Estimates, from a fitted model

Columns: ML-estimated band-gap energy [eV]; ML-estimated volume per atom [Å³]; ML-estimated Debye temperature θ_D [kelvin]
ZnEu2Ge2Se6O, 1.98 25.3 209
Mo3CoFeO8, 1.08 10.96 447
PrTeF, 1.56 22.8 264
SnIn2Na2S6, 2.65 25.5 200
RbRh0.05V0.95Na2S4, 1.91 26.0 213
CaBa2P2, 1.68 32.5 224
Bi1.12Sb0.88Se3, 0.81 27.6 169
MgS0.92Se0.08, 5.03 17.92 515